Machine-learning estimates, not calculations

crystal; theory; remark; work of separation W_sep [J m-2]
NbAs(001) grown on ZnSb₂O₆(100); ML-estimated r²SCAN+rVV10; this method failed a lab check: work of separation; 4.31
Fm-3m ScB12(111) on Fm-3m PrH2(111); ML-estimated r²SCAN+rVV10; -; 3.11
Fm-3m ZrN(100) on Pnma MoGe2(101); ML-estimated r²SCAN+rVV10; -; 2.38
Ti₅Si₃(101̄0) grown on Cs₂TeCl₆(110); ML-estimated r²SCAN+rVV10; this method failed a lab check: work of separation; 2.74
V(110) grown on AuZn(110); ML-estimated r²SCAN+rVV10; -; 3.68
Pbam Ca2SnO4(010) on Pnnm OsSb2(110); ML-estimated r²SCAN+rVV10; -; 1.03
ZrW₂(100) grown on NbSb₂(001); ML-estimated r²SCAN+rVV10; -; 3.94
Pm-3m ScPt(110) on Fm-3m NaH(100); ML-estimated r²SCAN+rVV10; this method failed a lab check: work of separation; 0.69
VNi₃(101) grown on GeSe(001); ML-estimated r²SCAN+rVV10; this method failed a lab check: work of separation; 2.82
Cr₂AlC(0001) grown on RbErS₂(101̄4); ML-estimated r²SCAN+rVV10; this method failed a lab check: work of separation; 1.49
Th(100) grown on SrSe(100); ML-estimated r²SCAN+rVV10; this method failed a lab check: work of separation; 0.74
Cu(110) grown on ScGe(111); ML-estimated r²SCAN+rVV10; -; 2.41
Cmcm NiB(110) on F-43m CuI(100); ML-estimated r²SCAN+rVV10; this method failed a lab check: work of separation; 1.08
Cu₃Sn(021) grown on CoSn(101̄0); ML-estimated r²SCAN+rVV10; -; 2.7
NiAs(101̄1) grown on Y₅Si₃(101̄0); ML-estimated r²SCAN+rVV10; -; 3.3
Pnma PdSi(101) on Pn-3m Ag2O(100); ML-estimated r²SCAN+rVV10; this method failed a lab check: work of separation; 2.25